Estimates, from a fitted model

# ML-estimated CTE [10⁻⁶/K]; ML-estimated Debye temperature [K]; ML-estimated volume per atom [Å³ per atom]
CaBa(SiO3)2 (space group C2/c), 11.3 461 13.85
HoSiI2O, 17.5 176 28.1
Eu2AsSe, 15.3 221 28.9
Li3GaBi2Se2S4, 15.8 235 21.8
Ge2W3, 7.9 368 15.08
CeBrO, 16.5 254 21.3
Co23Cu6 (space group Fm-3m), 12.6 428 11.31
Mg0.81Pd1.19, 15.6 301 15.42
MgCsBr3, 36.9 137 33.1
HfRe2O6, 4.3 471 11.19
Zn2TiTe4, 13.8 185 28.4
MnCl, 25.9 231 21.0
Mg2.98Y0.02Sb1.5Bi0.5, 21.3 206 26.5
Eu2S3, 13.8 264 22.3
Al2SiMoSeS6, 9.0 294 22.1
HgS0.8Sb0.2, 24.9 129 24.9